A machine-learned model estimated all of the following values to approximate the stated functional; they are not calculations or measurements. Some random noise has been added.

The estimated r2SCAN prediction for the work of separation of the Sr(111)-on-Al-ended V2AlC(0001) (211 MAX structure) interface carrying H at an areal density of 7.8 nm^-2 (remark: not checked against measurements) is about 0.63 J/m².
In the estimated r2SCAN description of Cu(111) on Ta3N5(011) (pseudobrookite structure) with 3.6e14 atoms/cm² of Zr between them (remark: not checked against measurements), the work of separation after relaxation is about 1.8 J/m².
The estimated r2SCAN functional places the relaxed separation work (lower of the values for leaving the impurity on the film or on the substrate) for CoAl(110) bonded to B-ended ScB2(0001) (aluminium diboride structure) with a sheet density of 4.7e14 Cl atoms per cm² in between (remark: not checked against measurements) at about 0.30 J/m2.
The estimated r2SCAN value of the work of separation for OsO2(110) (rutile structure) covered first with C at an areal density of 2.1 nm^-2 and then with Au(111) (remark: not checked against measurements) is 0.3 J/m2.
Result for a film of Au(001) on IrSi(011) (MnP structure) with 1.1e15 atoms/cm² of O at the interface (remark: this method has passed no lab check, and failed one on pairs that react), estimated r2SCAN+rVV10 level, work of separation (relaxed separated slabs minus the joined interface, per unit area, with the impurity on its preferred side): 0.81 J/m2.
In the case of TiN(001) on polar orthorhombic hafnia-type ZrO2(100) with 1.3e15 H atoms per square centimetre where the two meet (remark: this method failed a lab check: a work of adhesion's change between two substrates), the relaxed work of separation from estimated r2SCAN+rVV10 is 0.45 J/m².
The entry for Sb(0001) on LaPO4(010) (monazite structure) with an amount of F equivalent to 3/4 ML between them (remark: this method failed a lab check: a work of adhesion's change between two substrates) records the estimated r2SCAN+rVV10 relaxed work of separation (impurity left on the energetically preferred surface) as 0.6 J/m².
System: the Cu(111)/NiGe(111) (MnP structure) interface after the addition of Zr at 0.40 monolayer coverage (remark: this method has passed no lab check, and failed one on pairs that react); functional: estimated r2SCAN+rVV10; work of separation: about 3.0 J/m².
The estimated r2SCAN relaxed work of separation for Au(111) in contact with Ta-ended ε-Fe2N-type Ta2N(0001) across an interface containing a sheet density of 5.2e14 Al atoms per cm² (remark: not checked against measurements) is 2.8 J/m2.
